Machine-learning estimates, not calculations

Calculations on a scandium-for-zinc substitution complexed with nitrogen at an interstitial site (Sc$_\text{Zn}$–N$_\text{i}$) in GaInO$_{4}$Zn [P2/m, no. 10] (ordered mixed crystal) with ML-predicted DFT-HSE06 yield a binding energy E$_{b}$ (Fermi level in the middle of the gap, energy cost of separating the pair) of 0.09 eV. With estimated DFT-HSE06, we obtain for an antimony-for-zinc substitution complexed with a silicon-for-zinc substitution (Sb$_\text{Zn}$–Si$_\text{Zn}$) in zinc-blende SZn a binding energy E$_{b}$ (Fermi level at the valence band maximum, energy cost of separating the pair) of -0.69 eV.